# Output of a DFT surrogate for possibly hypothetical materials (not calculations)

When Cl on O's site in LiBO2 in I-42d is calculated with ML-r²SCAN with HSE06 band edges (remark: further charges may be stable), the (1-/0) thermodynamic transition level above the valence band edge is 7.15 eV. We ran ML-hybrid DFT (HSE06) on a S monovacancy in Ge2PtSSe4 in C222 (remark: further charges may be stable) and found that its (1-/0) thermodynamic transition level above the valence band edge is 1.35 eV. We ran ML-hybrid DFT (HSE06) on Ir incorporated on the Ta sublattice in Cu6TaTe8V in P-42m (remark: further charges may be stable) and found that its (1-/0) thermodynamic transition level above the valence band edge is 0.65 eV. When Li incorporated on the P sublattice in Fr3LaO8P2 in P-3m1 is calculated with ML-hybrid DFT (HSE06) (remark: further charges may be stable), the (1-/0) thermodynamic transition level above the valence band edge is 1.97 eV. When S on F's site in IrF3 in R-3c is calculated with ML-r²SCAN with HSE06 band edges (remark: further charges may be stable), the (1-/0) thermodynamic transition level above the valence band edge is 2.59 eV. We ran ML-hybrid DFT (HSE06) on Ge incorporated on the Pa sublattice in CdO12Pa6S6Zn2 in P4_2/mnm (remark: further charges may be stable) and found that its (1-/0) thermodynamic transition level above the valence band edge is 1.00 eV. When P on Si's site in SiC in F-43m is calculated with ML-hybrid DFT (HSE06) (remark: further charges may be stable), the (1-/0) thermodynamic transition level above the valence band edge is 2.72 eV. When S on F's site in BaSr3F8 in Pm-3m is calculated with ML-r²SCAN with HSE06 band edges (remark: further charges may be stable), the (1-/0) thermodynamic transition level above the valence band edge is 4.82 eV. We ran ML-r²SCAN with HSE06 band edges on Nd incorporated on the K sublattice in H3K5O14S5 in C2/m (remark: further charges may be stable; 4f levels left out) and found that its (1-/0) thermodynamic transition level above the valence band edge is 4.77 eV. We ran ML-r²SCAN with HSE06 band edges on O on F's site in SrTaF7 in P21/m (remark: further charges may be stable) and found that its (1-/0) thermodynamic transition level above the valence band edge is 3.73 eV. When C incorporated on the P sublattice in AsGa2P in P-4m2 is calculated with ML-DD-RSH-CAM (remark: further charges may be stable), the (1-/0) thermodynamic transition level above the valence band edge is 0.01 eV. We ran ML-hybrid DFT (HSE06) on an In monovacancy in AlHg2InSe4 in I-4 (remark: further charges may be stable) and found that its (1-/0) thermodynamic transition level above the valence band edge is 0.21 eV. When Ga incorporated on the Ge sublattice in Cu2GeS4Zn in I-4 is calculated with ML-hybrid DFT (HSE06) (remark: further charges may be stable), the (1-/0) thermodynamic transition level above the valence band edge is 0.07 eV. When Li on Cd's site in Cd3Te2Se in Cc is calculated with ML-DD-RSH-CAM (remark: further charges may be stable), the (1-/0) thermodynamic transition level above the valence band edge is 0.05 eV. When Na incorporated on the Sr sublattice in AgF6Sr2 in Cmce is calculated with ML-hybrid DFT (HSE06) (remark: further charges may be stable), the (1-/0) thermodynamic transition level above the valence band edge is 0.88 eV. When interstitial As in YAsO4 in P2/c is calculated with ML-DD-RSH-CAM (remark: further charges may be stable), the (1-/0) thermodynamic transition level above the valence band edge is 5.32 eV.